Machine-learning estimates, not calculations

estimated r2SCAN+rVV10 predicts that P213 CoSi(100) on I4/mcm Ba3TiS5(001) (remark: this method failed a lab check: work of separation) has a work of separation of 1.03 J m-2.

estimated r2SCAN+rVV10 gives cubic Cu3NbSe4 (110) with an orthorhombic SrNbO3 (100) overlayer (remark: this method failed a lab check: work of separation) a work of separation of 1.16 J m-2.

estimated r2SCAN+rVV10 predicts that Im-3m Na(100) on C2/m TaSb2(001) has a work of separation of 1.43 J m-2.

estimated r2SCAN+rVV10 gives P63/mmc BN(0001) on Fm-3m KBr(100) a work of separation of 0.25 J m-2.

estimated r2SCAN+rVV10 gives δ-Ni2Si (100) with a cubic LaPt2 (110) overlayer a work of separation of 3.05 J m-2.

estimated r2SCAN+rVV10 gives orthorhombic Ag3AsS4 (010) with a rhombohedral SmSI (0001) overlayer a work of separation of 0.22 J m-2.

estimated r2SCAN+rVV10 predicts that orthorhombic AuSn4 (010) with a cubic LiZn (100) overlayer has a work of separation of 1.55 J m-2.

estimated r2SCAN+rVV10 predicts that orthorhombic Sr3GeO (100) with a cubic LaNi2 (110) overlayer (remark: this method failed a lab check: work of separation) has a work of separation of 1.53 J m-2.

estimated r2SCAN+rVV10 gives antiperovskite K3AuO (110) with an orthorhombic NiSi (111) overlayer (remark: this method failed a lab check: work of separation) a work of separation of 0.87 J m-2.

estimated r2SCAN+rVV10 predicts that trigonal ZrSe2 (0001) with a cubic Cs2SnCl6 (111) overlayer has a work of separation of 0.23 J m-2.

estimated r2SCAN+rVV10 gives Fm-3m Pt(100) on Fm-3m Ir(110) a work of separation of 4.85 J m-2.

estimated r2SCAN+rVV10 gives monoclinic Ir4Si5 (001) with a cubic NbO (100) overlayer a work of separation of 3.73 J m-2.

estimated r2SCAN+rVV10 gives Pd(111) on Mo2C(110) (ζ-Fe2N structure) (remark: this method has passed no lab check, and failed one on pairs that react) a work of separation of 4.21 J m-2.

estimated r2SCAN+rVV10 gives I-42d CuPN2(110) on R-3m YOF(0001) a work of separation of 0.56 J m-2.

estimated r2SCAN+rVV10 gives orthorhombic RuP2 (101) with a L12 VIr3 (100) overlayer (remark: this method failed a lab check: work of separation) a work of separation of 4.6 J m-2.

estimated r2SCAN+rVV10 predicts that tetragonal CuAlS2 (103) with a hexagonal Cr2AlC (0001) overlayer (remark: this method failed a lab check: work of separation) has a work of separation of 2.83 J m-2.

estimated r2SCAN+rVV10 gives hexagonal TaSi2 (10-10) with a fcc Ag (100) overlayer a work of separation of 2.2 J m-2.

estimated r2SCAN+rVV10 gives hexagonal Nb3Se4 (10-10) with a fcc Ag (111) overlayer a work of separation of 1.23 J m-2.

estimated r2SCAN+rVV10 predicts that P21/c MoO2(100) on P21/c Bi2O3(010) (remark: this method failed a lab check: work of separation) has a work of separation of 0.77 J m-2.

estimated r2SCAN+rVV10 predicts that B2 TbMg (110) with an orthorhombic Nb2B3 (010) overlayer has a work of separation of 2.81 J m-2.

estimated r2SCAN+rVV10 gives hexagonal Tm (0001) with a hexagonal Pd2Si (0001) overlayer a work of separation of 4 J m-2.

estimated r2SCAN+rVV10 gives orthorhombic TaVO5 (010) with a body-centered tetragonal In (101) overlayer (remark: this method failed a lab check: work of separation) a work of separation of 0.63 J m-2.

estimated r2SCAN+rVV10 gives Pm-3m PdCu3(110) on Fm-3m TiC(100) a work of separation of 2.46 J m-2.

estimated r2SCAN+rVV10 predicts that Fm-3m LaH2(111) on P4mm PbTiO3(100) (remark: this method failed a lab check: work of separation) has a work of separation of 1.61 J m-2.